Properties predicted by machine learning for real and hypothetical materials.

Within ML-DD-r2SCANH with spin-orbit coupling, triclinic Sr2Sm4V2Ga4O17 in P1, No. 1 (remark: 4f levels left out) is found to have an estimated band gap of 3.34 eV.
R-3m Bi2Te3(0001) on Pm-3m Ca3PN(110) was studied in ML-r2SCAN+rVV10 with HSE06 band edges, where its valence offset (film less substrate) equals -1.01 eV.
the ZrTe2–monolayer PtTe2 interface was studied in ML-r2SCAN+rVV10, where its unrelaxed work of separation equals 0.26 J/m².
Within ML-HSE06, a (10-14)-oriented rhombohedral Rb2PtF6 surface in R-3, No. 148 (from the bulk band edges) is found to have an ionization energy of 8.87 eV.